Estimates for ideal, clean interfaces

Compound & Method & Remark & Result \\
\hline
Fm$\bar{3}$m sodium chloride (100) covered by Pa$\bar{3}$ copper disulfide (110) & estimated r2SCAN+rVV10 & this method failed a lab check: work of separation & work of separation (WoS) 0.23 J/m^2 \\
P42/mnm MnO2(100) on I-42d CuInTe2(001) & estimated r2SCAN+rVV10 & - & work of separation (WoS) 0.86 J/m^2 \\
P$\bar{3}$m1 magnesium iodide (0001) covered by Pmn2$_{1}$ silver thiophosphate (010) & estimated r2SCAN+rVV10 & - & work of separation (WoS) 0.23 J/m^2 \\
Fm$\bar{3}$m magnesium selenide (100) covered by Pnma nickel monosilicide (001) & estimated r2SCAN+rVV10 & this method failed a lab check: work of separation & work of separation (WoS) 0.71 J/m^2 \\
CuAu(101) in contact with lanthanum indate (100) (orthorhombic perovskite structure) & estimated r2SCAN+rVV10 & this method failed a lab check: a work of adhesion's change between two substrates & interfacial cleavage energy 1.17 J/m^2 \\
Pmn2$_{1}$ silver thiophosphate (010) covered by Pnma nickel monosilicide (001) & estimated r2SCAN+rVV10 & this method failed a lab check: work of separation & work of separation (WoS) 1.28 J/m^2 \\
Fddd RuGa$_{2}$(001) covered by P6/mmm zirconium diboride (10$\bar{1}$1) & estimated r2SCAN+rVV10 & this method failed a lab check: work of separation & work of separation (WoS) 3.1 J/m^2 \\
nickel(111) in contact with boron nitride (110) (zinc blende structure) & estimated r2SCAN+rVV10 & this method failed its lab check & interfacial cleavage energy 2.12 J/m^2 \\
P4$_{2}$/nmc zirconia(100) covered by Fm$\bar{3}$m manganese sulfide (100) & estimated r2SCAN+rVV10 & - & work of separation (WoS) 1.25 J/m^2 \\
Pm-3m NdHg(100) on Fm-3m MgO(100) & estimated r2SCAN+rVV10 & this method failed a lab check: work of separation & work of separation (WoS) 0.77 J/m^2 \\
Cmc21 Mg2PN3(100) on Fdd2 PtF4(100) & estimated r2SCAN+rVV10 & - & work of separation (WoS) 1.88 J/m^2 \\
P63/mmc Co(0001) on Fm-3m Ca(110) & estimated r2SCAN+rVV10 & - & work of separation (WoS) 2.47 J/m^2 \\
Fm$\bar{3}$m cobalt disilicide (111) covered by Cmce gallium(001) & estimated r2SCAN+rVV10 & - & work of separation (WoS) 2.02 J/m^2 \\
I4$_{1}$/amd lutetium orthovanadate (100) covered by P6$_{3}$/mmc dysprosium(0001) & estimated r2SCAN+rVV10 & this method failed a lab check: work of separation & work of separation (WoS) 2.35 J/m^2 \\
P4$_{2}$/mnm magnesium fluoride (100) covered by P$\bar{6}$m2 molybdenum phosphide (10$\bar{1}$1) & estimated r2SCAN+rVV10 & this method failed a lab check: work of separation & work of separation (WoS) 0.63 J/m^2 \\
F$\bar{4}$3m boron phosphide (100) covered by Fm$\bar{3}$m niobium nitride (100) & estimated r2SCAN+rVV10 & this method failed a lab check: work of separation & work of separation (WoS) 3.13 J/m^2 \\